Estimates, from a fitted model

# ML-estimated bandgap [electron-volts]; ML-estimated incompressibility [gigapascals]
TlRb(PSe<sub>4</sub>)<sub>2</sub> = 2.0 16.4
Tl<sub>2</sub>GaAlSe<sub>4</sub> = 1.7 29.7
P21 Ge(SiP)3 = 1.6 55
Li<sub>2</sub>ZnGeTe<sub>4</sub> = 1.0 29.2
Zn<sub>0.81</sub>Cr<sub>0.19</sub>O = 3.2 137
Rb2HfCl6 = 5.3 14.6
Rb2AgBi3Se6 = 0.68 36.1
Ho0.78Sr0.22MnO3 = 1.4 179
Ge<sub>0.2</sub>Sn<sub>0.8</sub>Se = 0.9 34.3
RbPrPb<sub>2</sub>Br<sub>8</sub> = 3.4 18.1
TiSeO = 0.51 51
RbY(MoO<sub>3</sub>)<sub>2</sub> (No. 62) = 0.9 155
La<sub>2.8</sub>Ce<sub>0.2</sub>Mg<sub>0.5</sub>SiTe<sub>7</sub> = 1.0 41.3
Dy<sub>3</sub>Mg<sub>0.5</sub>Si<sub>0.4</sub>Ge<sub>0.6</sub>S<sub>7</sub> = 2.6 74
La0.95Ce0.05BrI2 = 3.6 25.1
SiAg<sub>2</sub>Te<sub>3</sub> = 0.9 38.6
Ba3Ag2(SnSe4)2 = 1.6 38.6
Sc<sub>2</sub>HgS<sub>4</sub> = 1.7 83
BeCdSn<sub>2</sub>As<sub>4</sub> = 0.76 65
La<sub>0.4</sub>Y<sub>0.6</sub>H<sub>3</sub> = 2.3 74
Ca<sub>3</sub>Ga<sub>3</sub>SbGe<sub>2</sub>O<sub>14</sub> = 4.7 109
K<sub>3</sub>AlP<sub>2</sub>S<sub>8</sub> = 3.2 17.8
Cs<sub>2</sub>NaAl<sub>0.01</sub>Ga<sub>0.99</sub>Cl<sub>6</sub> = 5.3 21.6
Rb2TeBr3.73Cl2.27 = 2.1 15.6
La4Ge3Se6O6 = 2.5 63
Mg<sub>2</sub>SrMoO<sub>6</sub> = 2.9 125
Na<sub>2</sub>SiTe<sub>3</sub> = 1.7 19.6
NaY<sub>3</sub>SiTe<sub>7</sub> = 1.3 39.7
Ba2PrCu2.2S0.8O7 = 2.4 77
CsLaBeSe3 = 3.0 24.0
NaMnC3P3 = 1.7 28.3
Zn0.93Mn0.07Te = 2.3 49.0